Q: What does ML-DFT-r2SCAN give for Ge1 Hf1 Rh1 V1 (I-4m2, No. 119)?
A: The interband imaginary permittivity ε″ at 1.25 eV is 27.8.

Q: What does ML-r²SCAN+rVV10 give for Ga2 Gd6 In4 N3 O3 (I-42m, No. 121)?
A: The interband imaginary permittivity ε″ at 1.25 eV is 13.4.

Task: estimate the ML-r²SCAN+rVV10 result for B1 Te2 Y5 (Pbam, No. 55).
Answer: interband imaginary permittivity ε″ at 1.25 eV 18.3

Q: What does ML-DFT-r2SCAN give for Ir2 La1 O2 S2 Y1 (Imma, No. 74)?
A: The interband imaginary permittivity ε″ at 1.25 eV is 4.54.

Q: What does ML-DFT-r2SCAN give for Sc6Co5 (Immm)?
A: The interband imaginary permittivity ε″ at 1.25 eV is 22.8.

Q: What does ML-DFT-r2SCAN give for Al2 Mg1 Pt3 (P4/mmm, No. 123)?
A: The interband imaginary permittivity ε″ at 1.25 eV is 18.7.

Task: estimate the ML-DFT-r2SCAN result for Ca2 Co1 Ni3 Si4 (P-4m2, No. 115).
Answer: interband imaginary permittivity ε″ at 1.25 eV 27.8

Task: estimate the ML-DFT-r2SCAN result for Ba2CuSbTe6 (I4/mmm).
Answer: interband imaginary permittivity ε″ at 1.25 eV 16.2

Q: What does ML-DFT-r2SCAN give for Co2 Si2 Sr1 Y1 (Imma, No. 74)?
A: The interband imaginary permittivity ε″ at 1.25 eV is 21.7.

Q: What does ML-DFT-r2SCAN give for In13 Ta3 (R3c, No. 161)?
A: The interband imaginary permittivity ε″ at 1.25 eV is 37.1.

Q: What does ML-r²SCAN+rVV10 give for In1 Te2 V1 (P-3m1, No. 164)?
A: The interband imaginary permittivity ε″ at 1.25 eV is 13.8.

Task: estimate the ML-DFT-r2SCAN result for Mo6RuGe (Pm-3).
Answer: interband imaginary permittivity ε″ at 1.25 eV 58.7

Q: What does ML-DFT-r2SCAN give for Al1 Cu1 Ti3 Y1 (P2/m, No. 10)?
A: The interband imaginary permittivity ε″ at 1.25 eV is 31.4.

Q: What does ML-DFT-r2SCAN give for Ca2Rh12P7 (P-3)?
A: The interband imaginary permittivity ε″ at 1.25 eV is 26.7.

Q: What does ML-DFT-r2SCAN give for Ag2 Cr3 Mg4 (R-3m, No. 166)?
A: The interband imaginary permittivity ε″ at 1.25 eV is 34.4.

Q: What does ML-DFT-r2SCAN give for Ge3 Hg2 Pt1 Rh1 Y2 (P-3m1, No. 164)?
A: The interband imaginary permittivity ε″ at 1.25 eV is 22.4.

Q: What does ML-DFT-r2SCAN give for Ga4 In1 Sr2 Zn3 (P-4m2, No. 115)?
A: The interband imaginary permittivity ε″ at 1.25 eV is 15.7.

Q: What does ML-DFT-r2SCAN give for CuAg3Au2 (R-3m)?
A: The interband imaginary permittivity ε″ at 1.25 eV is 4.25.

Task: estimate the ML-DFT-r2SCAN result for Ga3 La2 Ni4 Sn1 (P-4m2, No. 115).
Answer: interband imaginary permittivity ε″ at 1.25 eV 23.8

Task: estimate the ML-r²SCAN+rVV10 result for Sc2MnAlBi (P-6m2).
Answer: interband imaginary permittivity ε″ at 1.25 eV 23.1

Q: What does ML-DFT-r2SCAN give for In7 Pd1 (Ibam, No. 72)?
A: The interband imaginary permittivity ε″ at 1.25 eV is 49.4.

Task: estimate the ML-DFT-r2SCAN result for Bi1 Fe1 Sn1 (Pnma, No. 62).
Answer: interband imaginary permittivity ε″ at 1.25 eV 42.1

Task: estimate the ML-DFT-r2SCAN result for C1 La1 Mn3 (R-3m, No. 166).
Answer: interband imaginary permittivity ε″ at 1.25 eV 27.3

Q: What does ML-DFT-r2SCAN give for Ga1 Pd1 Pt3 (Cmcm, No. 63)?
A: The interband imaginary permittivity ε″ at 1.25 eV is 40.6.

Q: What does ML-DFT-r2SCAN give for Co1 Ni6 Pt1 (P4/mmm, No. 123)?
A: The interband imaginary permittivity ε″ at 1.25 eV is 36.1.

Q: What does ML-DFT-r2SCAN give for Sr2GeMnIn4 (Amm2)?
A: The interband imaginary permittivity ε″ at 1.25 eV is 25.9.

Task: estimate the ML-DFT-r2SCAN result for Au2 Cu1 La3 Mg3 (P-62m, No. 189).
Answer: interband imaginary permittivity ε″ at 1.25 eV 29.3

Task: estimate the ML-DFT-r2SCAN result for Pd3Au2Al2 (C2/m).
Answer: interband imaginary permittivity ε″ at 1.25 eV 19.4

Q: What does ML-DFT-r2SCAN give for Al1 Nb1 Ti2 (Immm, No. 71)?
A: The interband imaginary permittivity ε″ at 1.25 eV is 34.4.

Q: What does ML-DFT-r2SCAN give for Au1 Rh2 Ru2 (P4/mbm, No. 127)?
A: The interband imaginary permittivity ε″ at 1.25 eV is 69.

Q: What does ML-DFT-r2SCAN give for Ba3 O9 Rh1 Zr2 (P-3m1, No. 164)?
A: The interband imaginary permittivity ε″ at 1.25 eV is 0.155.

Task: estimate the ML-DFT-r2SCAN result for Al2 Mg4 Mn2 Ni2 Zn5 (F-43m, No. 216).
Answer: interband imaginary permittivity ε″ at 1.25 eV 39.3